To the reader: each result here is what a machine-learned model estimates the named functional would give, not a calculation or measurement. Some random noise has been added.

Checked the ML-predicted r2SCAN+rVV10 relaxed interfacial work of separation for Pb (111) on Hf-terminated HfB2 (0001) (aluminium diboride structure) with 1.2e15 boron atoms per square centimetre between them (remark: this method has passed no lab check, and failed one on pairs that react) and got 2.1 J m-2.
The ML-predicted r2SCAN+rVV10 result for the work of separation after relaxation of the In (101)-on-Al-terminated Ta2AlC (0001) (211 MAX structure) interface carrying manganese at an areal density of 13.3 nm^-2 (remark: this method has passed no lab check, and failed one on pairs that react) is 3.0 J m-2.
Modelling Pd2Si (11-21) (Fe2P structure) covered first with aluminum at an areal density of 1.9 nm^-2 and then with Ir (111) (remark: this method has passed no lab check, and failed one on pairs that react) with ML-predicted r2SCAN+rVV10, one finds that the relaxed work of adhesion is 3.8 J m-2.
Within the ML-predicted r2SCAN+rVV10 approximation, the work of adhesion (energy per area to part the interface into relaxed surfaces, leaving the impurity where the energy is lower) for AgMg (110) in contact with In2O3 (110) (bixbyite structure) across an interface containing 2.1 atoms of chlorine per square nanometre (remark: this method failed a lab check: a work of adhesion's change between two substrates) takes the value 1.7 J m-2.
Estimated work of separation after relaxation for the Mo (110)/TaN-terminated Ta2N (11-21) (ε-Fe2N structure) boundary decorated with 1.4e15 atoms/cm² of titanium (remark: not checked against measurements) (ML-predicted DFT (r2SCAN)): about 4.0 J m-2.
In this work, the film-substrate work of separation (including relaxation, with the impurity remaining on the surface where it is more stable) for Cd (0001) on HfO2 (001) (tetragonal zirconia structure) with 6.7e14 boron atoms per square centimetre where the two meet (remark: this method failed a lab check: a work of adhesion's change between two substrates) at the ML-predicted r2SCAN+rVV10 level is 0.4 J m-2.
ML-predicted DFT (r2SCAN) relaxed interfacial work of separation for Ir (111) bonded to Ta2O5 (111) (B-type pentoxide structure) with 4.0 atoms/nm² of chlorine in between (remark: not checked against measurements): 0.1 J m-2.
The ML-predicted DFT (r2SCAN) result for the relaxed work of adhesion of a layer of Pt3Sn (111) on a substrate of S-terminated Ti2SC (0001) (211 MAX structure) with 8.7 manganese atoms per square nanometre sandwiched between them (remark: not checked against measurements) is 2.34 J m-2.
The ML-predicted r2SCAN+rVV10 number for the relaxed work of adhesion of the Sn (100)/SiO2 (111) (α-cristobalite structure) interface with 1.9 atoms of fluorine per square nanometre (remark: this method failed a lab check: a work of adhesion's change between two substrates) is about 0.6 J m-2.
With ML-predicted DFT (r2SCAN), the work of adhesion (energy per area to part the interface into relaxed surfaces, leaving the impurity where the energy is lower) for an interface holding an amount of chlorine equivalent to 1/4 ML between Os (0001) and Ta2C (01-12) (anti-CdI2 structure) (remark: not checked against measurements) is about 1.83 J m-2.
Applied to a film of Sb (0001) on Pd2Si (11-21) (Fe2P structure) with 3.8 phosphorus atoms per square nanometre at the interface (remark: not checked against measurements), ML-predicted DFT (r2SCAN) gives the relaxed separation energy per unit area as 0.24 J m-2.
Here the relaxed work of adhesion for the CuZn (110)/TaN (001) (rock salt structure) interface after the addition of 1.7e14 oxygen atoms per square centimetre (remark: not checked against measurements) is given by ML-predicted DFT (r2SCAN) as 1.10 J m-2.
The entry for a layer of Pt (001) on a substrate of HfO2 (101) (tetragonal zirconia structure) with boron at 1/2 monolayer coverage sandwiched between them (remark: this method failed a lab check: a work of adhesion's change between two substrates) records the ML-predicted r2SCAN+rVV10 relaxed film-substrate work of separation as about 1.96 J m-2.
Note on the interface between Sb (0001) and Zr-terminated ZrB2 (0001) (aluminium diboride structure) containing chlorine at an areal density of 13.5 nm^-2 (remark: not checked against measurements): work of separation (relaxed separated slabs minus the joined interface, per unit area, with the impurity on its preferred side) with ML-predicted DFT (r2SCAN) is 0.5 J m-2.
At the ML-predicted DFT (r2SCAN) level, the relaxed interfacial work of separation for an interface holding boron impurities at 1.1e15 cm⁻² between In (101) and Ta2O5 (111) (B-type pentoxide structure) (remark: not checked against measurements) is 0.7 J m-2.
Property: separation energy per unit area (after relaxation, impurity kept on the side that minimizes the energy); system: NiAl (110) on Ni2B (112) (CuAl2 structure) with carbon at a coverage of 0.65 ML trapped beneath the film (remark: this method has passed no lab check, and failed one on pairs that react); ML-predicted r2SCAN+rVV10 value: 2.3 J m-2.
Based on ML-predicted r2SCAN+rVV10, the relaxed work of separation (cost per unit area of detaching the film, with the impurity on the more favourable face) for an overlayer of Re (0001) on Mo2C (111) (ζ-Fe2N structure) with boron at a dose of 1.0e15 cm^-2 at the buried interface (remark: this method has passed no lab check, and failed one on pairs that react) is estimated at about 4.5 J m-2.
The ML-predicted DFT (r2SCAN) result for the work of separation after relaxation of the Zn (0001)/Ta2C (01-12) (anti-CdI2 structure) interface with chlorine at an areal density of 2.2 nm^-2 (remark: not checked against measurements) is 1.6 J m-2.
